Estimated by a model fitted to DFT

Q: What does estimated HSE06 give for In on Hf's site next to Se on O's site in o-HfO2 (Pca21)?
A: The association energy for In_Hf(-1) + Se_O(-1) → In_Hf–Se_O(-2) is 0.38 eV.

Task: estimate the ML-r2SCAN result for the H interstitial with charge -1 in quartz-type GeO2.
Answer: kinetic barrier to long-range diffusion 0.7 eV

Q: What does ML-HSE06 give for the complex formed by carbon on the lanthanum site and the vanadium interstitial in A-type lanthanum oxide?
A: The E$_{bind}$ (positive if bound) for n-type limit, E$_F$ = E$_c$ is 1.93 eV.

Task: estimate the ML-predicted HSE06 result for B on Si's site next to F on C's site in 4H-SiC (remark: shallow levels aren't counted).
Answer: +1/0 level, VBM-referenced 1.9 eV

Task: estimate the estimated r2SCAN result for Bi on interstitial sites in charge state +1 in wurtzite AlN.
Answer: hopping barrier for long-range diffusion 1.4 eV

Q: What does estimated HSE06 give for O at an interstitial site in the first coordination shell of Y on the Ga sublattice in β-Ga2O3 (remark: shallow levels aren't counted)?
A: The +2/+1 thermodynamic level (from VBM) is 0.6 eV.

Task: estimate the surrogate HSE06 result for the Fe interstitial and substitutional Mn on the Si site side by side in diamond cubic Si (Fd-3m) (remark: shallow levels aren't counted).
Answer: +1/0 thermodynamic level below the CBM 0.41 eV

Q: What does surrogate HSE06 give for the nearest-neighbour configuration of Zr substituting for O and interstitial H in HfZrO4 (Pc) (an ordered alloy) (remark: shallow levels aren't counted)?
A: The energy of the 0/-1 transition above the valence band top is 4.04 eV.